These calculated values have been blurred a little, so none is exact

compound, symmetry, system, method, remark, result
"Hf0.5Zr0.5O2 in hafnia's polar orthorhombic form, with Hf and Zr in alternate (001) planes", -, La_Hf-W_Hf pair, approximate HSE06, some electrons of La_Hf–W_Hf(-4) may be the host's own; some electrons of La_Hf–W_Hf(-5) may be the host's own; La_Hf–W_Hf(-5) may not be converged, transition level for -4/-5 relative to the VBM 5.33 eV
wurtzite GaN, -, substitutional C on the N sublattice next to the Ga vacancy, approximate HSE06, C_N–v_Ga(+2) can rearrange into a lower defect; C_N–v_Ga(0) can rearrange into a lower defect; C_N–v_Ga can rearrange into a lower defect, distance of the +2/0 level below the conduction band 1.82 eV
silicon, -, Au at a site normally held by Si and an interstitial Si atom side by side, approximate HSE06, -, pair binding energy at total charge -1 3.52 eV
monoclinic ZrO2, P21/c, interstitial O atom and one O atom in an interstitial position on neighbouring sites, approximate HSE06, -, (+2/+1) level measured from the valence band maximum 0.96 eV
zinc-blende GaSb, -, complex of silicon substituting for antimony and a hydrogen atom at an interstitial site, approximate HSE06, -, binding energy (positive if they attract) (between neutral defects) 1.61 eV
4H-silicon carbide, -, complex formed by phosphorus on the carbon site and vanadium on the silicon site, approximate HSE06 hybrid DFT, -, trap level E_t − E_v (+1/0) 1.72 eV
β-Ga2O3, -, In on Ga's site next to Mg on Ga's site, approximate HSE06, -, 0/-1 level relative to the VBM 0.73 eV
wurtzite AlN, -, germanium on the aluminum site paired with an O_N substitution, approximate HSE06, -, complex binding energy with E_F at mid-gap -0.69 eV
GeO2, P42/mnm, "Cl_O + V_O complex carrying total charge +1, rutile", approximate r2SCAN, -, diffusion barrier (in all three dimensions) 4.4 eV
anatase TiO2, I41/amd, Ti vacancy, approximate HSE06, the host may rearrange around v_Ti(0), 0/-4 charge-state transition energy above the VBM 1.86 eV
o-HfO2, Pca21, Mg occupying one Hf site adjacent to C on the O sublattice, approximate HSE06, the host may rearrange around C_O(+4), binding energy for C_O(+4) + Mg_Hf(-2) → C_O–Mg_Hf(+2) 3.28 eV
alpha-Al2O3, R-3c, one H atom in an interstitial position and an interstitial H atom on neighbouring sites, approximate HSE06, -, transition level above valence band (0/-2) 6.17 eV